Estimates, from a fitted model

# ML-estimated volume modulus [GPa]; ML-estimated average atomic volume [Å³]; ML-estimated formation energy [eV per atom]; ML-estimated rigidity [GPa]
TiAsO4, 78 12.00 -2.31 49.6
CrK$_3$NO$_7$, 26.1 15.62 -1.57 11.2
B$_4$Nb, 259 8.33 -0.48 205
O$_6$Si$_2$SrZn, 99 11.88 -3.02 58
ZnGeSb2 (I-42d), 57 28.1 -0.08 28.5
SrZrF6, 40.7 16.00 -4.09 22.0
CrO$_{0.0388}$N$_{0.9312}$, 271 8.61 -0.74 179
AlGe$_3$LiO$_8$, 98 11.95 -2.34 47.3
Br$_6$Na$_2$Pt, 15.6 28.7 -1.02 6.4
Nb$_3$Sn$_{0.882}$In$_{0.018}$, 161 18.46 -0.16 39.5
Bi$_2$Ge$_3$Mn$_3$O$_{12}$, 82 13.46 -1.83 41.5
AgMo$_6$Te$_8$, 44.2 24.7 -0.25 17.6
CHf$_2$Tl, 150 17.45 -0.74 88
HfSSn, 120 19.79 -1.12 65
Pd$_6$Sb, 165 15.47 -0.30 38.2
Er$_{0.97}$Ag$_{0.03}$, 46.8 30.2 -0.09 28.0